Predictions of a model fitted to DFT

We ran ML-r²SCAN on In and La on each other's sites in LaIn3N4 [Cm] (charge: 0) and found that its energy to exchange two nearby atoms is -0.6 eV.

When amorphous Ni₈₇Mo₆B₇ alloy is calculated with ML-r²SCAN (remark: a learned potential made the glass; the modulus is about 15% above a fully relaxed glass's), the Young's modulus is 130 GPa.

When amorphous Si74Al12Y7B7 oxynitride with 25% N is calculated with ML-r²SCAN (remark: a learned potential made the glass), the static dielectric constant is 6.1.

We ran ML-r²SCAN on a-Si₀.₈₆Mg₀.₁₄O₁.₀₄₉N₀.₅₄₁ (remark: a learned potential made the glass) and found that its estimated gap with tail states is 3.6 eV.

When AlVO₄ (aluminum vanadate) [I4̄, No. 82] is calculated with ML-r²SCAN (remark: without LO-TO splitting), the highest zone-center phonon frequency is 1035 cm-1.

When the Al(110)/ML ZrS₃ contact is calculated with ML-r2SCAN+rVV10, the unrelaxed work of separation is 1.4 J/m².

We ran ML-r2SCAN+U on Ac₂CaO₆V [P2/m, No. 10] and found that its estimated band gap is 1.2 eV.

When the HgF₂(110) [Fm3̄m]/GaP(110) [F4̄3m] interface is calculated with ML-r2SCAN+rVV10 with HSE06 band edges, the valence offset (film less substrate) is -2.2 eV.